These calculated values have been blurred a little, so none is exact.

In the approximate r²SCAN with HSE06 band edges description of ZrSi on Si(110), with segregated Sc (remark: this method failed its lab check), the p-type Schottky barrier is 0.81 eV.
For the electron barrier from In0.5Ga0.5P into In0.5Al0.5P of the In0.5Al0.5P-on-In0.5Ga0.5P(001) heterointerface, approximate r2SCAN meta-GGA yields about 0.16 eV.
Note that the approximate PBE0 association energy (La(Zr)^0 + Ta(Zr)^+1 -> (La(Zr)-Ta(Zr))^+1, energy cost of separating the pair) for La on Zr's site next to Ta on Zr's site in monoclinic ZrO2 (P21/c) is 0.09 eV.
We consider the In0.5Al0.5As/In0.5Ga0.5As(001) heterojunction with an interfacial Cu interstitial (1.44 x 10^14 cm^-2), for which the approximate r2SCAN meta-GGA energy to transfer the dopant from the In0.5Al0.5As interior to the interface is about 0.0 eV.
Method: approximate r2SCAN meta-GGA; property: energy to transfer the dopant from the GaN interior to the interface; structure: substitutional Mg on the Ga or In site at the In0.25Ga0.75N/GaN(0001) heterointerface (2.85 x 10^14 cm^-2); value: -0.10 eV.
At the approximate r2SCAN meta-GGA level, the E_rel (Ga site, GaAs atomic layer 2, main interface site = 0) for substitutional B on the Al or Ga site at the AlAs/GaAs(001) heterointerface (1.56 x 10^14 cm^-2) is 0.06 eV.
